# Machine-learning estimates for real and hypothetical materials

[ML-r²SCAN+rVV10] Au1 In5 S4 Se4 (space group #111): electron effective mass m* = 0.132 m_e
[ML-r2SCAN] Nb5N6 (space group P63/mcm), (11-20) surface: specific surface energy = 2.17 J m-2
[ML-r²SCAN+rVV10 with HSE06 band edges] Cu3 Te4 V1 (space group #215), S on the Te site (remark: further charges may be stable): (0/−) CTL above the VBM = 1.07 eV
[ML-r²SCAN+rVV10] Sc(0001) on a B-terminated aluminium diboride-structured NbB2(0001) substrate (remark: this method failed a lab check): interfacial cleavage energy = 5.65 J m-2